Estimated by a model fitted to DFT

We ran estimated HSE06 on a nearest-neighbor pair of a V_N vacancy and Y in place of one Ga atom in wurtzite GaN (remark: shallow levels aren't counted) and found that its thermodynamic charge transition level (+2/+1) from the valence band is 0.49 eV.